Machine-learning estimates for possibly hypothetical materials (not calculations)

[ML-r2SCAN] anhydrous cadmium sulfate (CdSO4) in Pmn21: static dielectric constant ε0 = 9
[ML-HSE06+SOC] In0.9375Ga0.0625As/In0.75Ga0.25As0.5P0.5 (substrate: InP(001)) (remark: this method failed a lab check): barrier height for electrons going from the first layer to the second layer = 0.3 eV
[ML-r2SCAN] Nb8Se (niobium selenide) in P-62m (remark: without LO-TO splitting): highest-frequency Γ mode without LO–TO splitting = 256 cm⁻¹
[ML-r2SCAN+rVV10] TiN(001) on YVO4(100) (zircon structure) (remark: this method failed a lab check): W_sep = 0.9 J m⁻²